Estimates, from a fitted model

# ML-estimated elastic modulus [GPa]; ML-estimated volume per atom [Å³]; ML-estimated formation enthalpy [eV/atom]; ML-estimated total thermal conductivity [W/(m K)]; ML-estimated melting point [kelvin]
Zr0.1Pt0.9 (space group Fm-3m) | 228 15.5 -0.43 37 2062
Bi2Zn3 | 40.1 26 -0.02 1.8 727
Nb2Cd2HgP24Rh4 | 169 17.2 -0.43 4.5 1367
Cu4InSm | 129 15.8 -0.29 1.9 1240
AuSn1.6Pb0.4 | 60 24 -0.13 21 654
NaK3P2O7 | 54 14.9 -2.57 1.2 1173
La4C7 (space group P21/c) | 102 17.2 -0.31 5.7 2116
Mn2Ce | 83 18.2 -0.13 5.5 1245
Ti0.36Ta0.43V0.21C0.9B0.1 | 443 10.7 -0.79 20 2811
Si0.1Al0.9 | 87 16.4 -0.05 100 887
PtVNbZrTaC5 | 335 11.3 -0.52 12 2394
MgBe | 104 14.5 0.04 110 1259
Ce0.92Dy0.08 | 33.9 33 -0.08 7.7 836
La2GaNi9 | 153 14.6 -0.32 17 1498
Si2Fe0.2Mn0.8 | 295 12.3 -0.28 7.7 1471
Ba3Ir(CO)3 | 58 19.6 -1.68 1.9 1530
barium diboride | 111 18.4 -0.17 15 1852
HfC0.2N0.8 | 425 11.7 -1.82 54 3709
CaK6O4 | 46.5 20 -1.65 1.9 1152
Ni3Ba3As2P | 77 23 -0.89 9 1390
Hf0.78Zr0.22B2 | 538 9.9 -1.09 100 3521
Be12Y | 272 9.6 -0.19 58 1900
Ti6Li4C7N3 | 288 9.6 -0.91 21 1975
CoNbHf | 149 16.6 -0.28 14 1741
SnCe | 78 30 -0.82 5.2 1753
HoCr2Ge2 | 122 17.3 -0.47 6.2 1648
Si0.5Ge0.5Te3 | 30.2 32 -0.12 0.8 731
VTa2SO7 | 118 15.1 -2.56 2.7 1543
Ta0.5184P0.0216Ni0.3Al0.16 | 251 15.0 -0.37 6.8 1891
Ce0.45La0.55 | 33.6 36 -0.04 7.9 962
Ti2GeSi | 213 15.5 -0.71 13 1885
Ti2SiO6 | 222 11.3 -3.22 5.2 1847